ML-r²SCAN predicts that InHfSbS₅ (C2/m) has a formation energy of -0.9 eV per atom.

ML-r2SCAN with HSE06 band edges gives Cr at the Ti position in orthorhombic La₂TiO₅ (remark: further charges may be stable) a transition level above valence band (0/-1) of 2.9 eV.

ML-r²SCAN predicts that Y3IrO6 (R-3) has a mean lattice thermal conductivity with one isotope of each element at 300 K by the Boltzmann equation in r2SCAN of 9 W/(m K).

ML-r2SCAN+rVV10 predicts that Au(001) deposited on TiB(101) (remark: this method failed a lab check) has a work of separation of 3.1 J/m².

ML-HSE06 predicts that N at the Se position in KCr(SeO₄)₂ (C2/m) (remark: further charges may be stable) has a transition level above valence band (+1/0) of 1.2 eV.

ML-r2SCAN+rVV10 gives P-3m1 HfS2(0001) on Pm-3m BaSnO3(110) (remark: this method failed a lab check) a work of separation of 0.4 J/m².

ML-r2SCAN+rVV10 gives Fm-3m YH2(111) on Ibam Ti6Ge5(011) (remark: this method failed a lab check) a work of separation of 1.9 J/m².

ML-r²SCAN predicts that the dilute limit of Ta doping in Rh (rhodium) (P6₃/mmc) has a heat of solution from its element of -2.2 eV.